Estimates, from a fitted model

Columns: ML-estimated mean atomic volume [Å³/atom]; ML-estimated point of fusion [K]
Ba2 Bi1 O6 V1 (space group Pnma) | 17.47, 1511
Ba1 Cl6 O6 Sr2 | 20.3, 757
Cs1 K3 Nd2 Se5 | 33.9, 1327
Rb2Zn2Ni3F12 | 13.43, 1301
DyV$_{1.2}$Cr$_{4.8}$Ge$_6$ | 14.80, 1564
Br1 Ga4 H2 O8 Pr1 (space group Cc) | 12.95, 1396
Ag1 Mg1 O3 | 10.95, 1311
Pr0.95Nd0.05 | 34.6, 1162